Values estimated by a neural network for possibly hypothetical materials.

Compound; Space group; Functional; Formation enthalpy [eV/atom]
YZn2In2; I4/mmm; ML-r2SCAN meta-GGA; -0.4
Y8Pu4Tl3Cd9Te24; P-1; ML-r²SCAN+rVV10; -1.1